Machine-learning estimates, not calculations

Ca2SnO4(010) with a ThRh3(110) overlayer by estimated r2SCAN+rVV10 (remark: this method failed a lab check: work of separation) → work of separation per unit area 2.97 J/m2
V3Ge(100) with a tetragonal MoO2(100) overlayer by estimated r2SCAN+rVV10 → work of separation per unit area 3.37 J/m2